Learned estimates of DFT results for known or invented materials (not calculations).

Formula & Space group & Case & Functional & Remark & Result \\
\hline
EuKSiS4 & P21, No. 4 & - & ML-DFT (r2SCAN) & - & Debye temperature θD 233 K \\
BiCrV2TiO10 & P-1, No. 2 & - & ML-r²SCAN+U shifted to the HSE06 gap & - & photon energy at which the direct absorption coefficient reaches 1 μm⁻¹ 3.4 eV \\
RhPt2Pd3Cu6 & C2/c, No. 15 & - & ML-DFT (r2SCAN) & - & vibrational Helmholtz free energy at 1000 K -411 meV atom⁻¹ \\
Li10H8FPO4 & P-1, No. 2 & - & ML-r²SCAN + SOC & - & spin-splitting energy ΔE (VB) 0.0 meV \\
NiSrF4 & Cmcm, No. 63 & - & ML-r²SCAN+U & - & energy offset ΔE to the next same-spin valence band 0.01 eV \\
Al2BaC2 & Amm2, No. 38 & - & ML-r²SCAN shifted to the HSE06 gap & - & nc(589 nm) 3.4 \\
NaC3O5P4H & P-1, No. 2 & - & ML-DFT (r2SCAN) & - & vibrational Helmholtz free energy at 600 K 25 meV atom⁻¹ \\
Ga3AsPSe6 & F-43m, No. 216 & - & ML-r²SCAN+rVV10 & - & cohesive energy of the solid 3.2 eV per atom \\
Sc2InSn2 & P4/mbm & - & ML-DFT (r2SCAN) & - & ρ·λ 21 ×10⁻¹⁶ Ω m² \\
Ga3Co2Rh3 & P-62m, No. 189 & - & ML-DFT (r2SCAN) & probably metallic, and in good metals electrons carry most of the heat & minimum lattice contribution to the thermal conductivity 1.1 W m⁻¹ K⁻¹ \\
Sr6As2VO & P21/c, No. 14 & - & ML-r²SCAN+rVV10 & - & largest intraband plasma frequency 1.0 eV \\
Ag6Sr2As & P-3m1, No. 164 & - & ML-DFT (r2SCAN) & - & universal anisotropy 2.3 \\
Co5Mn2GeB2 & P4/mbm, No. 127 & - & ML-DFT (r2SCAN) & - & RMS Fermi velocity 2.8 ×10⁵ m/s \\
C11H10P2 & P-1, No. 2 & - & ML-r²SCAN+rVV10 & - & minimum lattice contribution to the thermal conductivity 0.9 W m⁻¹ K⁻¹ \\
Pd2SiO6 & P1, No. 1 & - & ML-r²SCAN+rVV10 & - & widest gap in the phonon density of states 75 1/cm \\
Ba2SbCl & R-3m, No. 166 & - & ML-r²SCAN+rVV10 shifted to the HSE06 gap & - & refractive-index anisotropy at 589 nm 0.20 \\
Ru3CaTe3 & P63/m, No. 176 & - & ML-r²SCAN+rVV10 & - & vibrational Helmholtz free energy at 600 K -176 meV atom⁻¹ \\
BiGe2S4 & P1 & - & ML-r²SCAN+rVV10 and r²SCAN & - & magnitude of the hydrostatic piezoelectric strain constant 36.2 pC/N \\
NiTbSi3 & I4mm, No. 107 & - & ML-DFT (r2SCAN) & - & D(EF) 0.22 per eV per atom \\
Al2Ni2MoMg & P-3m1, No. 164 & - & ML-DFT (r2SCAN) & - & product of bulk resistivity and mean free path (ρ0λ) along the optimal axis 12 ×10⁻¹⁶ Ω m² \\
Na6Y3Ag5Br2Cl18 & P-1 & - & ML-r²SCAN+rVV10 & - & hole density-of-states effective mass 4 m0 \\
Zr3B2 & Cmmm, No. 65 & - & ML-DFT (r2SCAN) & - & DOS(EF) 0.6 per eV per atom \\
ScNiLiF6 & P-31c, No. 163 & calculated at 300 K & ML-DFT (r2SCAN) & - & mode-heat-capacity-weighted average anharmonic linewidth as a percentage of frequency 3.0 \\
Rh2Sc & Pmma, No. 51 & - & ML-DFT (r2SCAN) & - & ε2 at 1.5 eV excluding the intraband (Drude) term 39 \\